Surrogate-model predictions

When a DyH2 (110)/MgBe2N2 (0001) junction is calculated with ML-estimated r2SCAN+rVV10 (remark: this method failed a lab check: work of separation), the work per unit area to separate the interface into two free surfaces is 0.95 J/m².
We ran ML-estimated r2SCAN+rVV10 on R-3m HgIn(10-14) on F-43m AlSb(110) (remark: this method failed a lab check: work of separation) and found that its work per unit area to separate the interface into two free surfaces is 0.95 J/m².
We ran ML-estimated r2SCAN+rVV10 on Cmcm CaTi2O4(001) on P6/mmm VB2(10-12) and found that its work per unit area to separate the interface into two free surfaces is 2.32 J/m².
We ran ML-estimated r2SCAN+rVV10 on a VN (100)/KMgF3 (100) junction (remark: this method failed a lab check: work of separation) and found that its work per unit area to separate the interface into two free surfaces is 1.2 J/m².